Estimated by a model fitted to DFT

Within surrogate r2SCAN+rVV10, P4mm BaTiO3(100) on Pmna PdP2O6(210) is found to have a separation work of 1.01 J/m2.

Within surrogate r2SCAN+rVV10, Pm-3m TbHg(111) on top of P-3m1 SrMg2Sb2(0001) (remark: this method failed a lab check: work of separation) is found to have a separation work of 1.33 J/m2.

Within surrogate r2SCAN+rVV10, Pm-3m BaZrO3(100) on top of P3121 Se(10-10) is found to have a separation work of 0.52 J/m2.

Within surrogate r2SCAN+rVV10, I4/mmm In(101) on top of Pnma LaRhO3(110) (remark: this method failed a lab check: work of separation) is found to have a separation work of 2.23 J/m2.

Within surrogate r2SCAN+rVV10, Fm-3m ScB12(110) on top of P63mc AlN(11-20) (remark: this method failed a lab check: work of separation) is found to have a separation work of 3.24 J/m2.

Within surrogate r2SCAN+rVV10, P6222 TaGe2(10-10) on top of Pnnm Pd2B(110) is found to have a separation work of 3.02 J/m2.

Within surrogate r2SCAN+rVV10, P63/mmc Zn(0001) on P42/nmc HfO2(101) (remark: this method failed a lab check: work of separation) is found to have a separation work of 0.58 J/m2.

Cmcm Sr3Sn2O7(100) on top of Pm-3m BaZrO3(100) was studied in surrogate r2SCAN+rVV10, where its separation work equals 2.66 J/m2.